# Predictions of a model fitted to DFT for materials that may not exist

Formula	Space group	Case	Method	Remark	Defect formation energy (DFE) with E_F at the center of the band gap, under defect-favoring growth conditions [eV]
Si₁₉Te₈	#161	Ga_Si defect	an ML model of the study of a defect (r2SCAN, against HSE06's band edges)	further charges may be stable	0.41
InAl₂P₃	#9	Hᵢ defect	an ML model of the study of a defect (r2SCAN, against HSE06's band edges)	further charges may be stable	1.91